{"compound": "walstromite (Ca₂BaSi₃O₉)", "system": "(102) surface, from the bulk band edges", "method": "ML-HSE06", "VBM depth below vacuum [eV]": 7.15}
{"compound": "AlNaH₄", "space_group": "#63", "system": "(100) surface, from the bulk band edges", "method": "ML-HSE06", "VBM depth below vacuum [eV]": 7.06}
{"compound": "Sb8Se9S3", "space_group": "P-1", "system": "(012) surface, from the bulk band edges", "method": "ML-HSE06", "VBM depth below vacuum [eV]": 5.78}
{"compound": "Al2InGaTe6", "space_group": "Cmc21", "system": "(170) surface, from the bulk band edges", "method": "ML-r²SCAN+rVV10", "VBM depth below vacuum [eV]": 5.48}
{"compound": "Sr₂Sn(Se₄)(OK)₆·6H₂O", "space_group": "#2", "system": "(010) surface, from the bulk band edges", "method": "ML-r²SCAN+rVV10", "VBM depth below vacuum [eV]": 4.24}
{"compound": "ZnIr2Se4", "space_group": "Pc", "system": "(010) surface, from the bulk band edges", "method": "ML-r²SCAN+rVV10", "VBM depth below vacuum [eV]": 5.26}
{"compound": "As₂Se₂S", "space_group": "#12", "system": "(201) surface, from the bulk band edges", "method": "ML-r²SCAN+rVV10", "VBM depth below vacuum [eV]": 5.30}
{"compound": "MnCaSiS₄", "space_group": "#23", "system": "(110) surface, from the bulk band edges", "method": "ML-HSE06", "VBM depth below vacuum [eV]": 6.23}
{"compound": "Ga₂Se₃", "space_group": "#9", "system": "(110) surface, from the bulk band edges", "method": "ML-HSE06", "VBM depth below vacuum [eV]": 6.08}
{"compound": "Al2SiO5", "space_group": "P-1", "system": "(100) surface, from the bulk band edges", "method": "ML-r²SCAN+U", "VBM depth below vacuum [eV]": 8.51}
{"compound": "Ta₃ScN₆", "space_group": "#8", "system": "(010) surface, from the bulk band edges", "method": "ML-r2SCAN", "VBM depth below vacuum [eV]": 5.21}
{"compound": "MnThAsN", "space_group": "#129", "system": "(101) surface, from the bulk band edges", "method": "ML-HSE06", "VBM depth below vacuum [eV]": 4.02}
{"compound": "ZnBaF₄", "space_group": "#88", "system": "(112) surface, from the bulk band edges", "method": "ML-r2SCAN", "VBM depth below vacuum [eV]": 8.45}
{"compound": "stannite GaZn₂CuS₄", "system": "(001) surface, from the bulk band edges", "method": "ML-HSE06", "VBM depth below vacuum [eV]": 5.64}
{"compound": "NbMnF₆", "space_group": "#12", "system": "(100) surface, from the bulk band edges", "method": "ML-r2SCAN", "VBM depth below vacuum [eV]": 4.86}
{"compound": "VSn₃O₅", "space_group": "#59", "system": "(102) surface, from the bulk band edges", "method": "ML-HSE06", "VBM depth below vacuum [eV]": 5.11}